- AlAs0.75Sb0.25/GaAs0.4375P0.5625 heterojunction on InP(110): ML-HSE06 + spin-orbit coupling (remark: this method failed a lab check) CBO (GaAs0.4375P0.5625 − AlAs0.75Sb0.25) -0.54 eV
- GaAs0.75Sb0.25/Al0.0625Ga0.9375As0.4375Sb0.5625 heterojunction on GaAs0.375Sb0.625(110): ML-HSE06 + spin-orbit coupling (remark: this method failed a lab check) CBO (Al0.0625Ga0.9375As0.4375Sb0.5625 − GaAs0.75Sb0.25) 0.40 eV
- Ge/Cd0.8125Mg0.1875Se heterojunction on Ge(110): ML-HSE06 + spin-orbit coupling (remark: this method failed a lab check) CBO (Cd0.8125Mg0.1875Se − Ge) -0.34 eV
- Al0.4375Ga0.5625As/Zn0.75Cd0.25S0.4375Se0.5625 heterojunction on Zn0.125Cd0.875Se(001): ML-HSE06 + spin-orbit coupling (remark: this method failed a lab check) CBO (Zn0.75Cd0.25S0.4375Se0.5625 − Al0.4375Ga0.5625As) -0.21 eV
- In0.3125Ga0.6875As0.3125Sb0.6875/In0.375Al0.625As0.4375Sb0.5625 on GaSb(001): ML-HSE06 + spin-orbit coupling (remark: this method failed a lab check) CBO (In0.375Al0.625As0.4375Sb0.5625 − In0.3125Ga0.6875As0.3125Sb0.6875) 0.55 eV
- GaSb/Al0.375Ga0.625As0.9375Sb0.0625 heterojunction on GaAs(001): ML-HSE06 + spin-orbit coupling (remark: this method failed a lab check) CBO (Al0.375Ga0.625As0.9375Sb0.0625 − GaSb) 0.08 eV
- Al0.8125Ga0.1875N/In0.0625Al0.9375N heterojunction on GaN(10−10): ML-HSE06 + spin-orbit coupling (remark: this method failed a lab check) CBO (In0.0625Al0.9375N − Al0.8125Ga0.1875N) -0.05 eV
- In0.1875Al0.4375Ga0.375N/AlN heterojunction on GaN(0001): ML-HSE06 + spin-orbit coupling (remark: this method failed a lab check) CBO (AlN − In0.1875Al0.4375Ga0.375N) 1.44 eV
- In0.25Ga0.75As/InAs0.125P0.875 on InP(001): ML-HSE06 + spin-orbit coupling (remark: this method failed a lab check) CBO (InAs0.125P0.875 − In0.25Ga0.75As) 0.19 eV
- In0.125Ga0.875As/In0.25Al0.3125Ga0.4375As on GaAs(001): ML-HSE06 + spin-orbit coupling (remark: this method failed a lab check) CBO (In0.25Al0.3125Ga0.4375As − In0.125Ga0.875As) 0.24 eV
- GaAs0.75P0.25/GaAs0.625P0.375 heterojunction on AlP0.8125Sb0.1875(110): ML-HSE06 + spin-orbit coupling (remark: this method failed a lab check) CBO (GaAs0.625P0.375 − GaAs0.75P0.25) 0.05 eV
- Al0.0625Ga0.9375Sb/InAs0.625P0.1875Sb0.1875 heterojunction on InAs(110): ML-HSE06 + spin-orbit coupling (remark: this method failed a lab check) CBO (InAs0.625P0.1875Sb0.1875 − Al0.0625Ga0.9375Sb) -0.85 eV